At the ML-r²SCAN+rVV10 and r²SCAN level, SrAu2GeSe4 (I222) shows a highest thickness coupling coefficient k_t² of 3.95 %.